lanthanum hafnium zirconium oxide glass (Hf/(La+Hf+Zr) = 0.19, Zr/(La+Hf+Zr) = 0.18) / ML-r²SCAN (remark: a learned potential made the glass) / ε(0): 24.7
AlZr/a-SiO₂ / ML-r²SCAN (remark: a learned potential made the glass) / work of separation with slabs frozen at the interface geometry: 1.51 J/m^2
SrNd₂Ru₃Si₉ (#8), (021) slab / ML-r²SCAN / specific surface energy: 1.35 J/m^2
1L PbI₂ in contact with Pb(110) / ML-r2SCAN+rVV10 / unrelaxed interfacial cleavage energy: 0.24 J/m^2
ZnCdSe (Zn content 43.75%)/GaSb heterostructure grown on In₀.₆₈₇₅Ga₀.₃₁₂₅As(001) / ML-HSE06 with spin–orbit coupling (remark: this method failed a lab check) / VBO (first layer relative to the second layer): -1.59 eV
SrSnO₃/KTa₀.₅Nb₀.₅O₃ heterostructure grown on K₀.₅Ag₀.₅NbO₃(001) / an ML model of a dielectric-dependent hybrid with spin–orbit coupling (remark: this method failed a lab check) / VBO (first layer relative to the second layer): -0.55 eV
IGTO glass (Sn:In:Ga = 72:24:4) / ML-r2SCAN+rVV10 (remark: a learned potential made the glass) / mass density: 6.63 g/cc
Be₄Se₃S (#5), (101̄) slab, from the bulk band edges / ML-r2SCAN+rVV10 / ionisation energy: 6.20 eV
Si2Pt2Bi3 (P-43n), (311) surface / ML-r2SCAN+rVV10 / specific surface energy: 0.66 J/m^2
W₂MoCl₆ (#64), Hᵢ center / an ML model of the study of a defect (r2SCAN+rVV10, against HSE06's band edges) (remark: further charges may be stable) / defect formation energy at mid-gap under the most favorable growth conditions: 2.02 eV
FrSc₅Te₈ (#12), Fr/Sc site exchange, charge: 0 / ML-r2SCAN+rVV10 / site-exchange energy for two neighboring atoms: 3.25 eV
lanthanum tungsten oxide glass (W/(La+W) = 0.45) / ML-r2SCAN+rVV10 (remark: a learned potential made the glass) / energy of formation: -3.05 eV atom⁻¹
LaIr₅/Si(111) Schottky junction, with segregated Ga / ML-r²SCAN / interfacial energy γ: -1.57 J/m^2
Ni–B–C glass (72 at.% Ni, 24 at.% B and 4 at.% C) / ML-r²SCAN (remark: a learned potential made the glass) / mass density: 8.16 g/cc
bcc Ta, dilute Hf impurity / ML-r²SCAN / impurity solution energy relative to its pure element: 0.50 eV
BaIn₂P₂ (#194), 300 K / ML-r2SCAN+rVV10 / lattice thermal conductivity without isotope scattering: 7.1 W/m-K
TiF₇ (#187), (101̄0) slab / ML-r²SCAN / specific surface energy: 0.07 J/m^2
Li2AgAl (F-43m), neutral Li vacancy, Li-rich / ML-r²SCAN / formation enthalpy: 0.96 eV
ZnSiN₂(010)/PbZrO₃(001) / ML-r2SCAN+rVV10 (remark: this method failed a lab check) / work of separation W_sep: 2.57 J/m^2
KInP2S7 (C2) / ML-HSE / predicted bandgap energy: 3.19 eV
amorphous SiO₂–HfO₂ dielectric stack incorporating an interlayer of germanium oxide / ML-r²SCAN (remark: a learned potential made the glass; this method failed a lab check; the HfO2 is largely crystalline) / threshold voltage shift: -0.060 V
Ba₂Sn₆Bi (#164), (101̄0) slab / an ML model of the study of adsorption in HSE06+D4 (starting from r2SCAN+rVV10's structures) / S adsorption energy (HSE06+D4): -0.94 eV
BiSmO₃ (#15) / ML-r2SCAN+rVV10 / average lattice thermal conductivity κL at 300 K without isotope scattering (Boltzmann transport equation, r2SCAN): 1.88 W/m-K
indium magnesium tungsten oxide glass (Mg/(In+Mg+W) = 0.15, W/(In+Mg+W) = 0.05) / ML-r2SCAN+rVV10 (remark: a learned potential made the glass) / Young's modulus E: 107 GPa
Hf₂V₂O₈(SO₄) (#9) / ML-r²SCAN / effective mass of electrons: 3.6 m_0
CoFe2Se2S (Pmmn), (001) surface / ML-r2SCAN+rVV10 / specific surface energy: 0.16 J/m^2
CdZnO (Cd content 37.5%)/GaN heterostructure grown on Al₀.₁₈₇₅Ga₀.₈₁₂₅N(0001) / ML-HSE06 with spin–orbit coupling (remark: this method failed a lab check) / VBO (first layer relative to the second layer): 0.28 eV
Sr₃In₂P₄ (#15), In/P site exchange, charge: 0 / ML-r2SCAN+rVV10 / site-exchange energy for two neighboring atoms: 2.96 eV
Ca2La2Se5 (Cmce), (201) surface / ML-r2SCAN+rVV10 / specific surface energy: 0.77 J/m^2
LaAuZn (#189) / ML-r²SCAN / predicted bandgap energy: 0.00 eV
Mg2RaN2 (P-3m1) / ML-optB86b-vdW / predicted bandgap energy: 0.84 eV
Zn2TeS (R3m), N on S's site / ML-HSE (remark: further charges may be stable) / (0/−) CTL above the VBM: 0.05 eV